These calculated values have been blurred a little, so none is exact.

Method: approximate hybrid DFT (HSE06); property: binding energy (positive if they attract) (between neutral defects); structure: Sn on Ga's site next to interstitial H in InGaZnO4 (P2/m, an ordered alloy); value: about 0.25 eV.
Based on approximate hybrid DFT (HSE06), the binding energy (positive if they attract) (between neutral defects) for an Al–Sr defect pair (Al$_{Hf}$–Sr$_{Hf}$) in baddeleyite-type HfO$_{2}$ (remark: the host may rearrange around Al_Hf–Sr_Hf(0); the host may rearrange around Sr_Hf(0)) is estimated at 1.38 eV.
In approximate hybrid DFT (HSE06), the binding energy (positive if they attract) (between neutral defects) associated with a Ca–H defect pair (Ca$_{Y}$–H$_{i}$) in cubic Y$_{2}$O$_{3}$ is 4.59 eV.
In approximate hybrid DFT (HSE06), the binding energy (positive if they attract) (between neutral defects) associated with a N–N defect pair (N$_{O}$–N$_{O}$) in argutite (GeO$_{2}$) is about 0.2 eV.
Our approximate hybrid DFT (HSE06) estimate of the binding energy (positive if they attract) (between neutral defects) for an Al–Si defect pair (Al$_{Zr}$–Si$_{Zr}$) in monoclinic ZrO$_{2}$ is about 0.5 eV.
The approximate hybrid DFT (HSE06) functional places the binding energy (positive if they attract) (between neutral defects) for Sc at the Si position paired with vanadium at the Si position in 4H-SiC (P6$_{3}$mc) at 1.98 eV.
The approximate hybrid DFT (HSE06) value of the binding energy (positive if they attract) (between neutral defects) for Hf on Al's site next to Mg on Al's site in θ-Al2O3 (C2/m) is about 5.28 eV.
With exchange and correlation described by approximate hybrid DFT (HSE06), the binding energy (positive if they attract) (between neutral defects) for a N–vacancy defect pair (N$_{O}$–V$_{In}$) in cubic In$_{2}$O$_{3}$ is about 3.9 eV.
The binding energy (positive if they attract) (between neutral defects) for Sn on In's site next to Zn on Ga's site in CuAu-I ordered InGaAs2 (P-4m2, an ordered alloy), according to approximate hybrid DFT (HSE06), is about 0.86 eV.
If you need the binding energy (positive if they attract) (between neutral defects) for a N–N defect pair (N$_{C}$–N$_{C}$) in β-SiC, approximate hybrid DFT (HSE06) gives -1.08 eV.
Approximate hybrid DFT (HSE06) predicts the binding energy (positive if they attract) (between neutral defects) for S on N's site next to a vacancy of Al in wurtzite AlN (P63mc) (remark: S_N–v_Al can rearrange into a lower defect; v_Al can rearrange into a lower defect) to be 6.0 eV.
